Surrogate-model predictions

Task: estimate the ML-predicted r²SCAN+rVV10 result for C2/m Sr2Ru3O10(100) on Pnma IrSi(101).
Answer: interface separation energy 1.3 J m-2

Q: What does ML-predicted r²SCAN+rVV10 give for trirutile Bi₂MgO₆(110)/cubic KMgF₃(110)?
A: The interface separation energy is 1.1 J m-2.

Q: What does ML-predicted r²SCAN+rVV10 give for tetragonal ZnP₂(001)/cubic PrN(100)?
A: The interface separation energy is 1.1 J m-2.

Q: What does ML-predicted r²SCAN+rVV10 give for Pm-3m ScPt(110) on R-3m SmSI(0001) (remark: this method failed a lab check: work of separation)?
A: The interface separation energy is 0.6 J m-2.